Surrogate-model predictions

Task: estimate the ML-r2SCAN+rVV10 result for GaSb(100) deposited on Sc2S3(001).
Answer: separation work 0.63 J m-2